Values estimated by a neural network:

ML-HSE06 predicts that CaZrTa2O8 in C2/c, monoclinic has an electronic permittivity of 4.04.
ML-HSE06 predicts that Mg3Ga2CO8 in Cm has an electronic permittivity of 2.95.
ML-r2SCAN and r2SCAN+rVV10 gives MgBeSe2 in I-42d an electronic permittivity of 4.99.
ML-HSE06 predicts that Zn3GeSe2F6 in C2, monoclinic has an electronic permittivity of 3.41.
ML-HSE06 gives ZrV2O5 in P21/c an electronic permittivity of 5.24.
ML-r2SCAN+U and HSE06 predicts that MgCr2O6 in C2/m has an electronic permittivity of 3.96.
ML-r2SCAN and HSE06 gives NaPbP3O9 in P-1 an electronic permittivity of 2.75.
ML-r2SCANh predicts that Sr2V4Se3O18 in Pmna, orthorhombic has an electronic permittivity of 3.68.
ML-HSE06 predicts that MgBe2N2 in P-4m2, tetragonal has an electronic permittivity of 4.33.
ML-r2SCAN+U and HSE06 predicts that CaSmAlO4 in I4mm, tetragonal has an electronic permittivity of 3.73.
ML-HSE06 predicts that SrLaAgTe3 in Pnma, orthorhombic has an electronic permittivity of 7.50.
ML-HSE06 gives SbAsSe3 in Pnma, orthorhombic an electronic permittivity of 16.5.
ML-r²SCAN predicts that magnetoplumbite-type CaAl12O19 has an electronic permittivity of 3.05.
ML-r2SCAN+U and HSE06 predicts that Co2B2O5 in P-1, triclinic has an electronic permittivity of 3.21.
ML-HSE06, on the structure from HSEsol gives Ba3V2O7 in P21/m an electronic permittivity in HSE06 of 3.92.
ML-r²SCAN predicts that MgCd2Te3 in Fddd, orthorhombic has an electronic permittivity by r2SCAN of 6.80.
ML-r²SCAN gives NaTiBO4 in I-4, tetragonal an electronic permittivity of 3.02.
ML-r2SCAN+U and HSE06 gives Y2Hf6Cr4O21 in P-4, tetragonal an electronic permittivity of 4.63.
ML-r2SCANh gives Ag2Ta4O11 in R-3c, rhombohedral an electronic permittivity of 5.15.
ML-r²SCAN gives TmAlO3 perovskite an electronic permittivity of 3.78.
ML-HSE06 predicts that Fr2AgPS4 in P-1, triclinic has an electronic permittivity of 3.94.
ML-HSE06 predicts that AmTe2O5Br in C2, monoclinic has an electronic permittivity of 4.27.
ML-r²SCAN predicts that MgPb(BO3)2 in Cm, monoclinic has an electronic permittivity of 3.89.
ML-r²SCAN predicts that KLaCuBiS5 in I-4, tetragonal has an electronic permittivity by r2SCAN of 10.4.